compound & functional & remark & Young's modulus E [GPa] \\
\hline
melt-quenched amorphous iron-cobalt-aluminum-phosphorus (33 at.% Fe, 27 at.% Co, 15 at.% Al and 25 at.% P) & ML-r2SCAN meta-GGA & a learned potential made the glass; the modulus is about 15% above a fully relaxed glass's & 161 \\
amorphous Sn66Zn19Bi10Sb5 oxide & ML-r2SCAN+rVV10 & a learned potential made the glass & 112 \\
amorphous Si39C50W11 at 2.439 g/cm³ & ML-r2SCAN+rVV10 & a learned potential made the glass & 212 \\
amorphous C66Bi34 oxide & ML-r2SCAN+rVV10 & a learned potential made the glass & 44.2 \\
glassy Si₃₄.₁Al₂.₂O₄₈.₅N₁₅.₃ & ML-r2SCAN+rVV10 & a learned potential made the glass & 108 \\
amorphous In14Ga55Te31 & ML-r2SCAN+rVV10 & a learned potential made the glass & 46.7 \\
amorphous Ba50As30Bi20 oxide & ML-r2SCAN+rVV10 & a learned potential made the glass & 36.9 \\
glassy hafnium-carbon-nitrogen (74 at.% Hf, 15 at.% C and 11 at.% N, 1.921 g/cm3) & ML-r2SCAN+rVV10 & a learned potential made the glass & 123 \\